Estimates, from a fitted model

# ML-estimated Debye characteristic temperature [kelvins]; ML-estimated thermal conductivity κ [W m⁻¹ K⁻¹]; ML-estimated formation enthalpy per atom [eV/atom]; ML-estimated point of fusion [kelvin]
Ge<sub>2</sub>As<sub>3</sub> 267 5.9 -0.09 900
LaPdZn 199 13 -0.69 1200
Mg<sub>4</sub>Pd<sub>7</sub>P<sub>6</sub> 273 17 -0.66 1300
SnCo<sub>3</sub>Li 339 13 -0.11 1200
CeAuAs2 228 5.2 -0.9 1500
V<sub>0.49</sub>Ta<sub>0.51</sub> 270 29 -0.04 2400
SrDyCuO<sub>4</sub> (I4/mmm, No. 139) 419 3.7 -2.6 1800
As<sub>2</sub>Ru<sub>2</sub>S 396 6.0 -0.46 1500